Estimates, from a fitted model

# ML-estimated band gap [eV]
Y1.7In0.3O3 5.0
Al2S2Te 3.3
I6O26SeSr8 3.8
Rb0.92K0.08Br 6.9
Ce2O4Pr2Se3 1.7
C2/m Cr2NiSe4 0.61
YGa(BO3)2 6.3
Bi1.99Ca0.01Se3 0.32
Gd4I6Ta 0.46
GdHoO3 5.8
DySbSe4 1.0
CsI3Sr 5.1
CsPb0.4Sn0.6I3 1.3
Ta2Pd3S8 1.2
HgSe4Y2 1.3
FeK2S2 1.7